Si (space group Cmcm), S_Si center by an ML model of the study of a defect (r2SCAN, against HSE06's band edges) (remark: further charges may be stable) -> energy of formation of the defect with the Fermi energy at the gap centre, in the growth limit that favours it 2.29 eV
In3AlP4 (space group P-43m), Mg_i center by an ML model of the study of a defect (r2SCAN, against HSE06's band edges) (remark: further charges may be stable) -> energy of formation of the defect with the Fermi energy at the gap centre, in the growth limit that favours it 1.53 eV